ML-r2SCAN+rVV10 predicts that Tl(0001) on N-ended MoN(11−20) (δ-MoN structure) (remark: this method failed a lab check) has a work of separation of 0.73 J/m². ML-r2SCAN+rVV10 predicts that Sn-terminated calcium stannate (010) with a ruthenium(0001) overlayer (remark: this method failed a lab check) has a work of separation of 2.41 J/m². ML-r2SCAN+rVV10 predicts that lanthanum gallate (120) with a tin(100) overlayer (remark: this method failed a lab check) has a work of separation of 0.71 J/m². ML-r2SCAN+rVV10 predicts that tantalum hemicarbide (01−11) with a nickel monoaluminide (110) overlayer (remark: this method failed a lab check) has a work of separation of 3.32 J/m².